The numbers that follow are not calculations or measurements: all are machine-learned estimates of what the specified method would give. Some random noise has been added.

The segregation energy (dopant energy at the best interface site minus that inside the semiconductor) for a single H interstitial at the interface that Si3Ge(001) forms with amorphous Ta0.8B0.2O2.3 (remark: an idealized interface; a learned potential made the glass), according to ML-r2SCAN, is about -1.58 eV.
For reference, the ML-HSE06 trapping energy (energy released when the neutral cluster binds one more neutral interstitial) for a vacancy decorated with three Sb on adjacent substitutional sites in Ge (Fd-3m) with the Cu_i defect attached is about 2.7 eV.
Property: minimum segregation energy (interface minus semiconductor interior, at the most favourable site); system: one Ta atom in an interstitial position at the plane of contact between Ti3Au (relaxed from COD 1510314) and Si(001) (remark: an idealized interface); ML-r2SCAN value: -2.8 eV.
We report the ML-r2SCAN dopant segregation energy (best interface site relative to the semiconductor interior, negative if the interface is preferred) for the W interstitial at the interface of amorphous Hf0.7Al0.3O1.59N0.18 on SiGe(001) (remark: an idealized interface; a learned potential made the glass) as 0.1 eV.
For interstitial B bound to a monovacancy with three Se substituted in its first shell in silicon, the ML-HSE06 interstitial trapping energy (energy before capture minus energy after, neutral charge states throughout) is 1.1 eV.
The value we adopt for the ML-HSE06 pair stabilization energy (energy saved by combining two neutral defects into a neutral complex) of the 1NN complex of the Nb_i defect with an extra Pt atom between lattice sites in SiGe (F-43m) is about 1.3 eV.
ML-HSE06 defect-pair binding energy for germanium containing an interstitial Ta atom and Be on the Ge sublattice as nearest neighbours (remark: all defects neutral): about 2.2 eV.
ML-HSE06 predicts the neutral binding energy (referenced to the two isolated neutral defects, positive if pairing is favoured) for an interstitial Ni atom immediately neighbouring the Li_Si substitutional defect in Si to be about 2.4 eV.
Property: pair binding energy (neutral charge states, negative if unbound); system: the Li_Si substitutional defect and substitutional Ti in adjacent positions in the Si lattice; ML-HSE06 value: 2.4 eV.
In ML-r2SCAN, the bulk-to-interface segregation energy associated with one C atom in an interstitial position at the junction of amorphous TiO2 and Si(001) (remark: an idealized interface; a learned potential made the glass) is -2.5 eV.
For an interface between Ca and Si(110) containing the Co interstitial (remark: an idealized interface), the ML-r2SCAN minimum segregation energy (interface minus semiconductor interior, at the most favourable site) is -2.3 eV.
Our ML-r2SCAN estimate of the relaxed interfacial work of separation for the interface between Ta(110) and Ti-ended Ti2AlN(0001) (211 MAX structure) containing 7.8 atoms/nm² of H (remark: not checked against measurements) is 3.6 J/m2.
Next is the Sb(0001)/bixbyite-type Sc2O3(110) boundary decorated with P at an areal density of 10.3 nm^-2 (remark: this method failed a lab check: a work of adhesion's change between two substrates), where ML-r2SCAN+rVV10 puts the impurity-modified work of separation at 0.35 J/m².
For one C atom adsorbed on the sheet directly beside an extra N atom on the monolayer in monolayer MoS2, we find the ML-HSE06 pair binding energy (energy of the isolated neutral defects minus that of the neutral pair) to be 2.3 eV.
In the ML-r2SCAN description of the Ta(110)/B-type pentoxide-type Ta2O5(100) boundary decorated with 3.7 atoms/nm² of O (remark: not checked against measurements), the relaxed work of separation is about 1.4 J/m2.
Question: For N-ended ε-Fe2N-type Ta2N(0001) coated with K(110), with B impurities at 4.1e14 cm⁻² at the boundary (remark: not checked against measurements), what is the impurity-modified work of separation in ML-r2SCAN? Answer: 1.02 J/m2.
